- R3m MoS2(0001) on P-3m1 SrMg2N2(0001): ML-r2SCAN+rVV10 (remark: this method failed a lab check) ideal work of separation 0.63 J/m^2
- NaCl (100) [Fm3̄m] on top of GaN (112̄0) [P6₃mc]: ML-r2SCAN+rVV10 (remark: this method failed a lab check) ideal work of separation 0.81 J/m^2
- Ag (110) [Fm3̄m] on top of HgF₂ (110) [Fm3̄m]: ML-r2SCAN+rVV10 (remark: this method failed a lab check) ideal work of separation 1.56 J/m^2
- Mg (101̄1) [P6₃/mmc] on top of MgRh₂O₄ (100) [Fd3̄m]: ML-r2SCAN+rVV10 (remark: this method failed a lab check) ideal work of separation 5.00 J/m^2